Machine-learning estimates, not calculations

## monoclinic hafnium(IV) oxide in P2_1/c, no. 14, substitutional Y on the Hf site next to substitutional K on the Hf site
ML-HSE results
binding energy of the complex (isolated defects minus complex) for (K(Hf)-Y(Hf))^+1 from K(Hf)^+1 + Y(Hf)^0: 0.44 eV